# Values estimated by a neural network for real and hypothetical materials (not calculations)

According to ML-r2SCAN, La2Pt2Ga (space group C2/c) has an E_f of -1.1 eV per atom.
At the ML-r2SCAN level, MgNb4B24S (space group P1, #1) shows an E_f of -0.4 eV per atom.
At the ML-r2SCAN level, SrCu7Ag5 (space group Imm2) shows an E_f of 0.0 eV per atom.
According to ML-r2SCAN+rVV10, ZrSc3Ti2Se6 (space group P63/mmc, #194) has an E_f of -1.6 eV per atom.